Estimated by a model fitted to DFT

The V_Ti defect adjacent to Sb on the Ti sublattice in rutile TiO2 was studied in ML-predicted HSE06 (remark: shallow levels aren't counted), where its transition level for +1/-3 relative to the VBM equals 1.03 eV.

Interstitial Fe next to interstitial H in monoclinic HfO2 was studied in ML-predicted HSE06, where its complex binding energy for total charge 0 equals 0.89 eV.

Within ML-r2SCAN, Cl(i) with charge -1 in MoS2 (P63/mmc) (bulk 2H) is found to have a diffusion barrier of 0.98 eV.

Within ML-predicted HSE06, the V_O defect as a nearest neighbour of a single Zn atom replacing Si in alpha-quartz SiO2 (P3221) is found to have a binding energy of the -1 complex of 3.25 eV.

A nearest-neighbor pair of a Sc atom occupying a Ga site and a Ca atom occupying a Ga site in beta-Ga2O3 (C2/m) was studied in surrogate HSE06 (remark: shallow levels aren't counted), where its ε(0/-1) − E_V equals 0.81 eV.

Mobile interstitial Sr with charge +2 in SiGe (ordered zinc-blende) was studied in ML-predicted HSE06, where its diffusion barrier equals 1.68 eV.

The Nb_Zr-Li_i complex in monoclinic ZrO2 was studied in surrogate HSE06, where its binding energy (positive if they attract) (between neutral defects) equals 1.11 eV.

Within ML-HSE06, a single Si atom replacing O and La substituting for Zr on neighbouring sites in HfZrO4 (Pc) (an ordered alloy) (remark: shallow levels aren't counted) is found to have an energy of the +1/-1 transition above the valence band top of 3.18 eV.

Be on In's site next to N on O's site in bixbyite In2O3 (Ia-3) was studied in estimated HSE06, where its binding energy (positive if they attract) (Be_In(-1) + N_O(+2) → Be_In–N_O(+1)) equals 2.08 eV.

Within surrogate HSE06, the +1 state of Br in interstitial configuration in CaF2 (fluorite-type) is found to have a hopping barrier for long-range diffusion of 1.25 eV.

Within ML-predicted HSE06, a complex of a Br_O substitution and C replacing a Sr atom in tetragonal SrTiO3 (I4/mcm) is found to have a binding energy of the complex formed via Br_O(+1) + C_Sr(-2) → Br_O–C_Sr(-1) of 1.1 eV.

Within estimated HSE06, the Na_Al-Sc_Al pair in wurtzite AlN (P63mc) (remark: shallow levels aren't counted) is found to have a location of ε(0/-1) above the valence band edge of 1.25 eV.